ML-DFT-r2SCAN gives B₈Zr₃Sb₄O₂₄ (I4/mmm) a mh of 2.65 m0. ML-DFT-r2SCAN gives HfTi2Cr3N3 (R3m) a modulus of rigidity (G) of 146 GPa.